ML estimates (not calculations)

ML-r2SCAN meta-GGA gives MnGa$_2$TeSe$_3$S$_2$ (R-3) (remark: without LO-TO splitting) a highest zone-center phonon of 343 cm-1.

ML-r2SCAN+rVV10 gives Ca$_3$MgZn$_4$Te$_4$S$_4$ (R3m) (remark: without LO-TO splitting) a highest zone-center phonon of 366 cm-1.

ML-r2SCANh predicts that Pb$_3$(BO$_3$)$_2$ (C2/m) (remark: without LO-TO splitting) has a highest zone-center phonon of 1298 cm-1.

ML-r2SCAN+U gives Bi3Fe2BO9 (Cc) (remark: without LO-TO splitting) a highest zone-center phonon of 1071 cm-1.

ML-r2SCAN+rVV10 gives calcium lanthanum sulfide (Pnma) (remark: without LO-TO splitting) a highest zone-center phonon of 319 cm-1.

ML-r2SCAN+rVV10 gives GaAlTeSe (P6$_3$mc) (remark: without LO-TO splitting) a highest zone-center phonon of 424 cm-1.

ML-r2SCAN+U+rVV10 gives RbNiI3 (P63/mmc) (remark: without LO-TO splitting) a highest zone-center phonon of 186 cm-1.

ML-r2SCAN meta-GGA gives Mg$_3$(NbS$_4$)$_2$ (P2$_1$/c) (remark: without LO-TO splitting) a highest zone-center phonon of 436 cm-1.

ML-r2SCAN meta-GGA predicts that DyAl$_2$VO$_7$ (Cm) (remark: without LO-TO splitting) has a highest zone-center phonon of 932 cm-1.

ML-r2SCAN+U gives Sr$_3$Mg$_3$V$_4$Co$_4$O$_{20}$ (Cmme) (remark: without LO-TO splitting) a highest zone-center phonon of 910 cm-1.

ML-r2SCAN meta-GGA gives MgGa2O4 (R3m) (remark: without LO-TO splitting) a highest zone-center phonon of 734 cm-1.

ML-r2SCAN+rVV10 gives Sr$_2$AgC$_2$Br$_2$O$_2$ (P-1) (remark: without LO-TO splitting) a highest zone-center phonon of 2111 cm-1.